Approximate values from a learned model for possibly hypothetical materials (not simulated directly)

| crystal | symmetry | method | formation energy from the elements [eV/atom] |
|---|---|---|---|
| Y8BTe4Se3 | R-3m | ML-r2SCAN+rVV10 | -1.67 |
| Sr2SeO | R3m, No. 160 | ML-r2SCAN+rVV10 | -2.56 |